Output of a DFT surrogate (not calculations)

amorphous B72Mn28 oxynitride with 28% N | ML-r2SCAN with HSE06's shift (remark: a learned potential made the glass; this method failed a lab check) | estimated optical band gap (Tauc) 3.82 eV
Tl3Ge2As3Se6S3 in P63/mmc, (10-11) surface | ML-r2SCAN+D4 | E_vac − E_VBM 5.20 eV
crystalline TaZrN₂/amorphous HfO₂ | ML-r²SCAN (remark: a learned potential made the glass) | work of adhesion Wad for rigid separation 1.23 J/m2
Y4Sc2Ga6Sn15W3 in Ibam | ML-r²SCAN | intraband plasma frequency 2.46 eV
HfPt₆Rh in P4/mmm, No. 123 | ML-r²SCAN | electrical resistivity at 300 K 24.1 μΩ cm
As2TeS2 in Pnma | ML-r2SCAN+rVV10 | shear modulus G 12.0 GPa
Al₂SrTe₄ in P4/nbm, No. 125, T/K = 300 | ML-r2SCAN+rVV10 | isotopically pure κph 2.11 W/m-K
ordered Mg₀.₆Cd₀.₄Te₂ in Pmma, No. 51 | ML-r²SCAN | bulk elastic modulus 36.7 GPa
HfAl3 on AlN(0001) | ML-r2SCAN with HSE06 band edges (remark: this method failed a lab check) | Schottky barrier to the conduction band 2.61 eV
ordered In₀.₇₅Ga₀.₂₅P in P-43m, No. 215 | ML-HSE06 with spin-orbit coupling | estimated bandgap 1.50 eV
Ti₃Al/amorphous ZrO₂, with 7 O/nm² at the interface | ML-r²SCAN (remark: a learned potential made the glass; this method failed a lab check) | effective metal work function 3.70 eV
Fr₂Pt₃Te₄ in Fmmm, No. 69 | ML-r2SCAN+rVV10 (remark: without LO-TO splitting) | highest-frequency Γ mode without LO–TO splitting 196 1/cm
Cl₂GeSr₃ in Immm, No. 71 | ML-r2SCAN+rVV10 | effective hole mass 0.40 m₀
Ir₃Tc in P6₃/mmc, No. 194 | ML-r²SCAN | ΔEf -0.12 eV/atom
amorphous Co₆₆Ta₁₈B₁₆ | ML-r²SCAN (remark: a learned potential made the glass) | energy of formation from the elements -0.02 eV/atom
(10-11) GaMoO₂ surface in P-6m2, No. 187 | ML-r²SCAN | E_vac − EF 4.20 eV
W(100)–1L GaSe interface | ML-r2SCAN+rVV10 | work of adhesion W_adh for rigid separation 4.58 J/m2
(130) BaBiClO₂ surface in Cmcm, No. 63 | ML-r²SCAN | E_vac − E_VBM 4.98 eV
MgIn8Ga6 in R-3, (2-1-13) surface | ML-r²SCAN | surface energy 0.43 J/m2
Zn(0001) on HfSiO4(100) (zircon structure) | ML-r2SCAN+rVV10 with HSE06 band edges | Schottky barrier to the conduction band 2.09 eV
(011) NdO₃Y surface in Fdd2, No. 43 | an ML model of the study of adsorption in HSE06+D4 (starting from r2SCAN's structures) | E_ads of CO (HSE06+D4) -0.81 eV
TiPdPt6 in P4/mmm, (001) surface | ML-r²SCAN | E_vac − EF 5.00 eV
Br₁₂Ga₃NaPb in P-42m, No. 111 | ML-HSE | estimated bandgap 4.44 eV
Au₄PdTa in C2/m, No. 12 | ML-r²SCAN | intraband plasma frequency 4.40 eV